Estimates, from a fitted model

For each compound: ML-estimated direct band gap [electronvolts]; ML-estimated formation enthalpy [eV per atom]; ML-estimated fundamental gap [electron volts]; ML-estimated volume per atom [Å³/atom]; ML-estimated highest optical mode frequency [THz]
Ga₁.₁Fe₀.₉O₃: 2.94 -2.0 2.34 10.29 21.1
SrAl₂S₄ (strontium thioaluminate): 4.96 -1.7 4.96 23.3 15.2
Cs₂AgBiBr₅.₅₂I₀.₄₈: 2.50 -1.2 2.21 36.8 5.31
Li₀.₂₅H₀.₇₅CN: 6.98 0.06 6.57 13.48 106
CrRbSe₂: 1.88 -1.0 1.40 24.2 7.66
La4C9Br3N15: 4.48 -0.67 4.26 15.46 64.8
SnTe₃As: 0.51 -0.15 0.54 30.3 6.40
GaHgLaSe₄: 2.01 -1.1 2.13 27.1 7.90
BiSeCl (bismuth selenochloride): 1.74 -0.67 1.52 27.4 6.81
Ta0.24Hf0.76N0.5O1.5: 3.23 -3.1 2.85 11.47 25.9
Ag₉Sb₅Te₃S₉: 1.28 -0.21 1.17 23.9 9.57
La₁.₄₅Bi₀.₅₅S₃ (space group C2/m, No. 12): 1.83 -1.8 1.49 24.7 9.45
MgTeO₄: 3.84 -1.9 3.92 10.98 24.4
Rb₂GeH₉In₂O₃N₂: 3.95 -0.75 3.20 13.35 72.3
ScAg(PTe₃)₂: 1.09 -0.38 0.77 29.3 13.1
Al₀.₂₇Ga₀.₇₃As (space group F4̄3m, No. 216): 1.85 -0.47 1.77 22.6 11.0
Cs₂AgBiI₀.₇Br₅.₃ (space group Fm3̄m, No. 225): 2.51 -1.2 2.22 37.0 5.25
Tb₂BN₃: 2.79 -1.6 2.96 13.12 45.6
Rb3Sm2Cl9: 6.18 -2.5 5.90 31.5 7.89
ZrLi₂SrHfO₆: 5.26 -3.3 5.22 12.19 23.5
(CH3NH3)3Bi2Cl9: 3.91 -0.53 2.97 14.22 87.9
Si₀.₀₄₆Ge₀.₈₉₇₇Bi₀.₀₄₇₃Sn₀.₀₀₉: 0.58 0.03 0.44 23.1 11.3
SnS₀.₆Se₁.₄: 1.70 -0.46 1.39 25.0 9.34
NiGa₂Se₄: 1.17 -0.66 1.17 22.4 9.27